| Compound | Method | Unrelaxed work of separation [J/m²] |
|---|---|---|
| monolayer SnSe on Mo(110) | ML-r²SCAN+rVV10 | 3.83 |
| monolayer h-BN on a NbC (100) electrode | ML-r²SCAN+rVV10 | 0.41 |
| monolayer BiOI on a Pt (111) electrode | ML-r²SCAN+rVV10 | 0.61 |
| monolayer WSe2 on Ag(111) | ML-r²SCAN+rVV10 | 0.64 |
| monolayer PdSe2 on Ag(111) | ML-r²SCAN+rVV10 | 0.99 |
| monolayer GaS on a Cu (110) electrode | ML-r²SCAN+rVV10 | 0.75 |
| monolayer ZrS2 on an Au (110) electrode | ML-r²SCAN+rVV10 | 0.82 |
| monolayer h-BN on a Sb (01-12) electrode | ML-r²SCAN+rVV10 | 0.29 |
| monolayer PtTe2 on PdBi2 | ML-r²SCAN+rVV10 | 0.46 |
| monolayer Bi2Te3 on a Bi (01-12) electrode | ML-r²SCAN+rVV10 | 0.35 |
| monolayer ZrS3 on a TiS2 electrode | ML-r²SCAN+rVV10 | 0.27 |
| monolayer MoTe2 on a Ti (11-20) electrode | ML-r²SCAN+rVV10 | 2.40 |
| monolayer Bi2Te3 on a RhTe2 electrode | ML-r²SCAN+rVV10 | 0.32 |
| monolayer GaTe on a NbC (100) electrode | ML-r²SCAN+rVV10 | 0.52 |
| monolayer TiS3 on a RhTe2 electrode | ML-r²SCAN+rVV10 | 0.33 |
| monolayer WSe2 on a Rh (111) electrode | ML-r²SCAN+rVV10 | 1.26 |
| monolayer Bi2Te3 on an Os (0001) electrode | ML-r²SCAN+rVV10 | 1.92 |
| monolayer PdSe2 on Mg(0001) | ML-r²SCAN+rVV10 | 3.45 |
| monolayer InSe on an AuIn2 (111) electrode | ML-r²SCAN+rVV10 | 0.34 |
| monolayer HfSe2 on a ZrC (100) electrode | ML-r²SCAN+rVV10 | 0.69 |
| monolayer Sb2Te3 on a TiTe2 electrode | ML-r²SCAN+rVV10 | 0.26 |
| monolayer TiS3 on Sn(101) | ML-r²SCAN+rVV10 | 0.43 |
| monolayer BiOBr on a Bi (01-12) electrode | ML-r²SCAN+rVV10 | 0.25 |
| monolayer BiOBr on NbC(100) | ML-r²SCAN+rVV10 | 0.45 |
| monolayer α-In2Se3 (octahedral In down) on Co(10-10) | ML-r²SCAN+rVV10 | 3.11 |
| monolayer InSe on NiAl(110) | ML-r²SCAN+rVV10 | 0.37 |
| monolayer α-In2Se3 (tetrahedral In down) on a Ga (010) electrode | ML-r²SCAN+rVV10 | 0.47 |
| monolayer h-BN on a Ti (10-11) electrode | ML-r²SCAN+rVV10 | 1.86 |
| monolayer SnS on a Hf (10-10) electrode | ML-r²SCAN+rVV10 | 4.67 |
| monolayer SnS on an IrO2 (110) electrode | ML-r²SCAN+rVV10 | 2.58 |
| monolayer SnO on Cu(110) | ML-r²SCAN+rVV10 | 1.23 |
| monolayer ZrSe3 on a VN (100) electrode | ML-r²SCAN+rVV10 | 1.05 |